ML estimates (not first-principles results).

Calculations on tetragonal RbK₂Ni₂F₇ in I4/mmm, tetragonal with ML-r2SCAN+U yield a CBM effective mass of 5 m_0. With ML-r2SCAN+rVV10, we obtain for tetragonal Cs₂CaEuSb₂ in P4̄m2, tetragonal a CBM effective mass of 0.5 m_0. With ML-r2SCAN+U, we obtain for tetragonal La₂Cu₂MgO₆ in I4/mmm, tetragonal a CBM effective mass of 1.1 m_0. With ML-r2SCAN+U, we obtain for In2CrVO6 in P4 a CBM effective mass of 3 m_0.